Estimates from a network trained on simulations for possibly hypothetical materials (not simulated directly)

ML-r2SCAN meta-GGA predicts that a (0001)-oriented surface of Pb3Zr6O4 [P63/mmc, #194] has a vacuum work function of 4.38 eV. ML-r2SCAN meta-GGA gives a (0001)-oriented surface of HfTi2N3 [P-6m2, #187] a vacuum work function of 4.56 eV. ML-r2SCAN meta-GGA gives a (001)-oriented surface of TaVNb [P4/nmm, #129] a vacuum work function of 3.68 eV. ML-r2SCAN meta-GGA gives a (201)-oriented surface of Sc26S35 [C2/m, #12] a vacuum work function of 3.89 eV.